Surrogate-model predictions

YN (100) [Fm-3m] with a Co2AlSi2 (11-20) [P-3m1] overlayer | ML-predicted r2SCAN+rVV10 (remark: this method failed a lab check: work of separation) | work of separation 1.4 J/m²